Predictions of a model fitted to DFT for possibly hypothetical materials:

crystal & symmetry & method & mean electron mass [m_e] \\
\hline
Cs2CuBr7 & I4/mmm & ML-r2SCAN+rVV10 & 0.271 \\
HgCs2GeBr6 & Fm-3m & ML-r2SCAN+rVV10 & 0.199 \\
C18H12Cl2N2O4 & P-1 & ML-r2SCAN+rVV10 & 6.3 \\
K6BrCl5 & C2/m & ML-r2SCAN+rVV10 & 0.44 \\